## P63/mmc Ti(0001) on Pmc21 InGaN2(010) [wurtzite (10-10)]
ML-r2SCAN+rVV10 results
remark: this method failed a lab check
work of separation W_sep: 4.23 J/m^2

## fcc Au(111)/tetragonal ScVO4(100)
ML-r2SCAN+rVV10 results
remark: this method failed a lab check
work of separation W_sep: 0.50 J/m^2

## titanium in P6_3/mmc, dilute solid solution of aluminum
ML-DFT (r2SCAN) results
heat of solution with respect to the pure elemental solute: -1.01 eV

## Cu3Se4 in C2/m
ML-DFT (r2SCAN) results
plasma energy: 3.78 eV

## Cs2WS3(TeS3) in Pnma, (101)-oriented surface
ML-DFT (r2SCAN) results
VBM depth below vacuum: 4.82 eV

## a-P0.54Ir0.46
ML-DFT (r2SCAN) results
remark: a learned potential made the glass
mass density: 10.69 g cm⁻³

## monolayer α-In2Se3 (octahedral In down) on Cd(10-10)
ML-r2SCAN+rVV10 results
work of adhesion W_adh for rigid separation: 0.52 J/m^2

## C2H10Al2Ge4N2O12 in P-1
ML-r2SCAN+rVV10 results
K_0: 43.1 GPa